Estimates, from a fitted model

For each compound: ML-estimated band-gap energy [eV]; ML-estimated bulk modulus [GPa]
Cu0.4Mn0.6Cr2Se4 0.86, 76
Fd-3m Yb2ZnSe4 1.80, 63
CuTi0.952S0.952N0.95Br0.05 1.39, 112
Cs2Se0.75Te0.25Cl6 2.78, 13.3
SmAgTe2 1.11, 45.4
CsLaSiSe4 3.04, 20.5
ZrTl2SnS3.92Se0.08 1.37, 35.5
ZnCr2GeSe6 1.06, 49.5
Eu3Cr4S9 1.09, 80
Mg0.2Zn0.8Se 2.91, 61
Sm6Ni(SnS7)2 1.62, 64
Eu2PCoO6 2.12, 141
BaEr6Si7O24 6.84, 132
ScAsO4 5.57, 175
Cmce N0.2Ge0.8 0.68, 63
ZnAsBiS4 1.60, 30.1